orthorhombic Na2ZnH2O in Cmc2_1, orthorhombic / ML-r²SCAN / estimated band gap: 3.37 eV
rhombohedral InAl(BO3)2 in R32, rhombohedral / ML-r²SCAN / estimated band gap: 4.40 eV
monoclinic NaZr9Ta3Si8Sb2C in Pm, monoclinic / ML-r²SCAN / estimated band gap: 0.00 eV
trigonal ScTa2CN2 in P-3m1, trigonal / ML-r²SCAN / estimated band gap: 0.00 eV
triclinic Cs2NaAlGeS5 in P1, triclinic / ML-r²SCAN / estimated band gap: 3.20 eV
Li3PS4 in Pmn21 / ML-r²SCAN+rVV10 / estimated band gap: 3.18 eV
orthorhombic ZrGa2BiOs in Cmcm, orthorhombic / ML-r²SCAN / estimated band gap: 0.00 eV
orthorhombic Ca2Mg3Zr18Zn15Pt in Pnma, orthorhombic / ML-r²SCAN / estimated band gap: 0.00 eV
monoclinic La3GdSbAtO4 in P2_1, monoclinic / ML-r²SCAN+D4 / estimated band gap: 1.38 eV
monoclinic Ca3Ce2ThP6 in C2/m, monoclinic / ML-r²SCAN+rVV10 / estimated band gap: 0.84 eV
trigonal Sc2Hf6N9 in P-31m, trigonal / ML-r²SCAN / estimated band gap: 0.00 eV
tetragonal Ca3Sb in I4/mmm, tetragonal / ML-r²SCAN / estimated band gap: 0.00 eV
monoclinic BiBTeAsSe3 in P2/m, monoclinic / ML-r²SCAN+D4 / estimated band gap: 0.38 eV
Ca8Cu2Al in C2/m / ML-vdW-DF3-opt2 / estimated band gap: 0.00 eV
orthorhombic ZnGd2O4 in Pnma, orthorhombic / ML-r²SCAN / estimated band gap: 3.51 eV
Na2Sn(C2O4)2 in C2/c / ML-r²SCAN / estimated band gap: 3.20 eV
CaCuBiTe3 in Cmcm / ML-r²SCAN+rVV10 / estimated band gap: 0.62 eV
orthorhombic La2NiRu in Amm2, orthorhombic / ML-r²SCAN / estimated band gap: 0.00 eV
Co2MoSe4 in I-42m / ML-rev-vdW-DF2 / estimated band gap: 0.00 eV
hexagonal ZnGaIO6 in P-6c2, hexagonal / ML-r²SCAN / estimated band gap: 1.83 eV
orthorhombic Sn3Se2Te in Pnma, orthorhombic / ML-r²SCAN+rVV10 / estimated band gap: 0.63 eV
Mg5Cd4Ge in P4/mmm / ML-r²SCAN / estimated band gap: 0.00 eV
rhombohedral CeTc6NiGe2B4 in R3m, rhombohedral / ML-r²SCAN / estimated band gap: 0.00 eV
triclinic Na12Fe4TaO3(HPO4)3(PO4)4(OH) in P1, triclinic / ML-r²SCAN+U / estimated band gap: 2.86 eV